Machine-learning estimates, not calculations

tetragonal MoO2(100) on monoclinic CuAl(10-1) was studied in ML-estimated r²SCAN+rVV10, where its work of separation equals 1.96 J/m2. Within ML-estimated r²SCAN+rVV10, GaSe(0001) [P-6m2] on cubic NaF(100) is found to have a work of separation of 0.24 J/m2. orthorhombic VB(001) on cubic Pd(110) was studied in ML-estimated r²SCAN+rVV10, where its work of separation equals 5.3 J/m2. Within ML-estimated r²SCAN+rVV10, cubic Ir3Ge7(100) on cubic VRh3(100) is found to have a work of separation of 3.86 J/m2. Within ML-estimated r²SCAN+rVV10, Pm-3m PrCd(111) on Pm-3m KMgF3(100) (remark: this method failed a lab check: work of separation) is found to have a work of separation of 0.72 J/m2. Within ML-estimated r²SCAN+rVV10, cubic LaSe(100) on hexagonal MgB2(10-11) is found to have a work of separation of 1.31 J/m2. Within ML-estimated r²SCAN+rVV10, P63/mmc Zr(10-10) on P63/mmc MoTe2(0001) (remark: this method failed a lab check: work of separation) is found to have a work of separation of 1.38 J/m2. Within ML-estimated r²SCAN+rVV10, hexagonal Mg(0001) on SiO2(001) [P41212] (remark: this method failed a lab check: work of separation) is found to have a work of separation of 1.97 J/m2. rhombohedral Ti8C5(0001) on rhombohedral CrGeTe3(0001) was studied in ML-estimated r²SCAN+rVV10 (remark: this method failed a lab check: work of separation), where its work of separation equals 2.53 J/m2. Within ML-estimated r²SCAN+rVV10, cubic Rh(111) on hexagonal Re(10-11) is found to have a work of separation of 5.65 J/m2. tetragonal BaNb4O6(001) on tetragonal CuMnAs(001) was studied in ML-estimated r²SCAN+rVV10, where its work of separation equals 1.48 J/m2. hexagonal TiSe(10-10) on cubic Nb3Au(110) was studied in ML-estimated r²SCAN+rVV10, where its work of separation equals 2.92 J/m2. Within ML-estimated r²SCAN+rVV10, cubic LaPd3(100) on cubic MgS(100) (remark: this method failed a lab check: work of separation) is found to have a work of separation of 1.16 J/m2. Imm2 Cu2GeTe3(010) on R-3m LiRhO2(10-14) was studied in ML-estimated r²SCAN+rVV10 (remark: this method failed a lab check: work of separation), where its work of separation equals 0.73 J/m2. Cmcm LaRh(001) on P4/mmm Sr2Nb5O9(001) was studied in ML-estimated r²SCAN+rVV10, where its work of separation equals 2.05 J/m2. Within ML-estimated r²SCAN+rVV10, Pm-3m NiAl(111) on I-42d CaGeN2(110) (remark: this method failed a lab check: work of separation) is found to have a work of separation of 2.23 J/m2. orthorhombic TlF3(101) on rhombohedral RbTmO2(10-14) was studied in ML-estimated r²SCAN+rVV10, where its work of separation equals 1.51 J/m2. Within ML-estimated r²SCAN+rVV10, Fm-3m NaF(100) on I-43d Sc4C3(100) is found to have a work of separation of 1.05 J/m2. ZrSi2(001) (C49 type) with a Mo(110) overlayer was studied in ML-estimated r²SCAN+rVV10 (remark: this method has passed no lab check, and failed one on pairs that react), where its work of separation equals 4.02 J/m2. Within ML-estimated r²SCAN+rVV10, orthorhombic WP2(010) on hexagonal TiSe(10-10) is found to have a work of separation of 0.89 J/m2. Within ML-estimated r²SCAN+rVV10, hexagonal Co(10-11) on orthorhombic ScAlO3(110) (remark: this method failed a lab check: work of separation) is found to have a work of separation of 1.62 J/m2. Within ML-estimated r²SCAN+rVV10, W(100) [Im-3m] on orthorhombic ScGe(010) is found to have a work of separation of 3.28 J/m2. cubic Ni(100) on hexagonal NiAs(10-10) was studied in ML-estimated r²SCAN+rVV10, where its work of separation equals 3.24 J/m2. Within ML-estimated r²SCAN+rVV10, tetragonal AuI(001) on cubic CaSe(100) is found to have a work of separation of 0.26 J/m2.